# Approximate values from a learned model for materials that may not exist

* monoclinic CaV2O6 in No. 12, La substituting for Ca: ML-HSE06 (remark: further charges may be stable) (1+/0) thermodynamic transition level above the valence band edge 3.48 eV
* monoclinic BaP3 in No. 12, H in an interstitial position: ML-r²SCAN+rVV10 with HSE06 band edges (remark: further charges may be stable) (1+/0) thermodynamic transition level above the valence band edge 1.08 eV
* orthorhombic Ta3N5, W substituting for Ta: ML-HSE06 (remark: further charges may be stable) (1+/0) thermodynamic transition level above the valence band edge 2.12 eV
* orthorhombic Zn3BeO4 in No. 31, vanadium substituting for O: ML-r²SCAN with HSE06 band edges (remark: further charges may be stable) (1+/0) thermodynamic transition level above the valence band edge 2.69 eV
* tetragonal BeCN2 in No. 119, Al substituting for Be: ML-r²SCAN with HSE06 band edges (remark: further charges may be stable) (1+/0) thermodynamic transition level above the valence band edge 3.12 eV
* orthorhombic Cd2ZnO3 in No. 44, Al substituting for Zn: ML-HSE06 (remark: further charges may be stable) (1+/0) thermodynamic transition level above the valence band edge 1.24 eV
* Zn3CdAs8O24 in C2/m, As on Cd's site: ML-r²SCAN with HSE06 band edges (remark: further charges may be stable) (1+/0) thermodynamic transition level above the valence band edge 3.28 eV
* orthorhombic AgInS2, Sc substituting for Ag: ML-r²SCAN with HSE06 band edges (remark: further charges may be stable) (1+/0) thermodynamic transition level above the valence band edge 1.57 eV
* BeZnSn2As4 in I-4, Ca on Zn's site: ML-HSE06 (remark: further charges may be stable) (1+/0) thermodynamic transition level above the valence band edge 0.01 eV
* CaMgNF in Pnnm, F vacancy: ML-HSE06 (remark: further charges may be stable) (1+/0) thermodynamic transition level above the valence band edge 1.83 eV
* rhombohedral GaAlAs2 in No. 160, antisite As on the Al sublattice: ML-HSE06 (remark: further charges may be stable) (1+/0) thermodynamic transition level above the valence band edge 1.01 eV
* orthorhombic KBF4 in No. 62, missing F atom: ML-HSE06 (remark: further charges may be stable) (1+/0) thermodynamic transition level above the valence band edge 7.36 eV
* SrMgB2O5 in P21/c, Mg on Sr's site: ML-DD-RSH-CAM (remark: further charges may be stable) (1+/0) thermodynamic transition level above the valence band edge 2.37 eV
* CaTiAs2PdO9 in P-1, interstitial Pd: ML-HSE06 (remark: further charges may be stable) (1+/0) thermodynamic transition level above the valence band edge 1.87 eV
* monoclinic PdGeS3 in No. 12, vanadium substituting for Ge: ML-DD-RSH-CAM (remark: further charges may be stable) (1+/0) thermodynamic transition level above the valence band edge 0.22 eV
* cubic InAl3As4 in No. 215, antisite As on the Al sublattice: ML-HSE06 (remark: further charges may be stable) (1+/0) thermodynamic transition level above the valence band edge 1.04 eV